Estimates, from a fitted model

# ML-estimated E_g [electron-volts]; ML-estimated average atomic volume [Å³/atom]; ML-estimated Debye temperature [K]; ML-estimated melting point [K]; ML-estimated highest phonon frequency [cm^-1]
H6PdC4O6 | 3.61, 10.3, 257, 405, 3328
Cs2Ti(HO)6 | 4.42, 12.9, 264, 678, 3066
Cs2SnI5.9Br0.1 | 1.31, 44, 99.0, 727, 172
Sn3Te6Y2 | 0.38, 32, 194, 1309, 144
CdAg1.5Cu0.5SnSe4 | 0.98, 27, 182, 1026, 236
Ag6GeO4(SeO4) | 1.49, 14.3, 242, 969, 797
KFeSb0.05As0.95 | 0.50, 24, 242, 1172, 291
MnHgO3F2 | 1.98, 14.0, 211, 627, 971
RbMgBr3 | 6.33, 31, 167, 816, 279
Dy2WO6 | 3.82, 12.7, 404, 2269, 859
ZnO0.5S0.5 (space group Fm-3m) | 3.01, 13.8, 375, 1544, 366
K10Zn4Ge3.92S17Sn0.08 | 3.22, 26, 237, 1089, 431
NaAs(YS3)2 | 2.28, 23, 283, 1179, 405
Cd0.99Ba0.01O | 2.44, 13.1, 342, 1624, 311
Si4P3.8Ga0.2Ru | 1.77, 16.6, 569, 1538, 524
Ga0.7Sb1.3Te0.003 | 0.50, 28, 236, 748, 212
Li5.7F0.3PS5I (space group F-43m) | 3.47, 20, 287, 1011, 626
KY3F9.4Cl0.6 | 8.63, 14.2, 389, 1335, 520
SrY2CoTe5 | 0.65, 30, 196, 1478, 205
MgIn2S2Se2 | 2.20, 25, 220, 1304, 373
Ce(AlS2)3 | 2.39, 21, 335, 1556, 497
As0.12P0.88 | 0.24, 19.9, 300, 890, 480
Cs2Sn2Hg7Se12 | 1.64, 30, 129, 933, 251
Ho4Sn2O9F2 | 4.72, 12.9, 396, 2246, 761
KNiI2.88Br0.12 | 1.48, 34, 127, 836, 226
V0.04Te1.96MoO7 | 2.85, 14.5, 280, 952, 945
KY2Fe3O8 | 1.99, 12.4, 499, 1801, 702
K3AlS3 | 3.85, 28, 244, 1123, 453
TlTb0.85Gd0.15Se2 | 1.49, 29, 179, 1534, 175
B0.7N0.3OBr | 2.87, 20, 187, 437, 1935
Y2TeO2 | 2.18, 19.0, 323, 2256, 496
Ce3AgSnTe7 | 0.84, 31, 181, 1415, 186